Calculated results with some random noise added

| formula | space group | system | method | remark | result |
|---|---|---|---|---|---|
| 4H-SiC | - | B_C–F_i pair | approximate HSE06 | - | binding energy E_b for E_F at midgap (positive means attraction) 0.66 eV |
| alpha-Al2O3 | R-3c | Zn_Al–H_i pair | approximate HSE06 | - | binding energy E_b for Zn_Al^{-} + H_i^{-} → (Zn_Al–H_i)^{2-} (positive means attraction) -0.3 eV |
| cubic In2O3 | - | Zn_In–V_In pair | approximate HSE06 | Zn_In–v_In(-4) may not be converged | binding energy E_b for Zn_In^{-} + V_In^{3-} → (Zn_In–V_In)^{4-} (positive means attraction) -1.24 eV |
| rutile SnO2 | P4_2/mnm | Al_Sn–N_O pair | approximate HSE06 | - | binding energy E_b for Al_Sn^{-} + N_O^{0} → (Al_Sn–N_O)^{-} (positive means attraction) 0.07 eV |
| polar orthorhombic HfO2 | Pca2_1 | Y_Hf–Y_Hf pair | approximate HSE06 | the host may rearrange around Y_Hf–Y_Hf(+2); the host may rearrange around Y_Hf(+1) | binding energy E_b for Fermi level at the host's own trapped hole's level (positive means attraction) 0.08 eV |
| monoclinic ZrO2 | P21/c | La on Zr's site next to N on O's site | approximate HSE06 | - | binding energy E_b for neutral pair from neutral constituents (positive means attraction) 1.96 eV |
| zinc-blende Si0.5Ge0.5 | - | B_Si–P_Ge pair, alloy in an ordered configuration | approximate HSE06 | B_Si–P_Ge(0) can rearrange into a lower defect; B_Si(-1) can rearrange into a lower defect | binding energy E_b for B_Si^{-} + P_Ge^{+} → (B_Si–P_Ge)^{0} (positive means attraction) 0.43 eV |
| β-Si3N4 | - | Ge_Si–P_Si pair | approximate HSE06 | - | binding energy E_b for neutral pair from neutral constituents (positive means attraction) 0.4 eV |
| beta-Ga2O3 | C2/m | N on O's site next to Sn on Ga's site | approximate HSE06 | - | binding energy E_b for N_O^{+} + Sn_Ga^{+} → (N_O–Sn_Ga)^{2+} (positive means attraction) -0.82 eV |
| α-quartz SiO2 | P3_221 | Hf_Si–V_Si pair | approximate HSE06 | Hf_Si–v_Si(-4) can rearrange into a lower defect; Hf_Si–v_Si(-4) has rearranged away from the named sites; Hf_Si–v_Si(-4) may not be converged; Hf_Si–v_Si can rearrange into a lower defect; v_Si(-4) may not be converged | binding energy E_b for Hf_Si^{0} + V_Si^{4-} → (Hf_Si–V_Si)^{4-} (positive means attraction) 1.86 eV |
| C-type Y2O3 | - | Ge_Y–Si_Y pair | approximate HSE06 | - | binding energy E_b for Ge_Y^{-} + Si_Y^{-} → (Ge_Y–Si_Y)^{2-} (positive means attraction) 0.67 eV |
| hexagonal GeO2 | - | Al_Ge–V_O pair | approximate HSE06 | - | binding energy E_b for E_F at midgap (positive means attraction) 1.01 eV |
| MgO | Fm-3m | vacancy of Mg next to interstitial H | approximate HSE06 | - | binding energy E_b for V_Mg^{0} + H_i^{+} → (V_Mg–H_i)^{+} (positive means attraction) 1.55 eV |
| 2H-WSe2 | P63/mmc | Cl on Se's site next to O on Se's site | approximate HSE06 | - | binding energy E_b for E_F at the CBM (positive means attraction) 0.51 eV |
| GaN | - | Mg_Ga–V_Ga pair | approximate HSE06 | Mg_Ga–v_Ga can rearrange into a lower defect | binding energy E_b for Mg_Ga^{-} + V_Ga^{0} → (Mg_Ga–V_Ga)^{-} (positive means attraction) -0.28 eV |
| wurtzite AlN | P63mc | Ti on Al's site next to Zn on Al's site | approximate HSE06 | - | binding energy E_b for Ti_Al^{+} + Zn_Al^{-} → (Ti_Al–Zn_Al)^{0} (positive means attraction) 0.17 eV |